Within ML-RPBE, a (0 0 1) slab of YbRhGaGe (space group Pnma) is found to have a RPBE adsorption energy of H of -0.11 eV.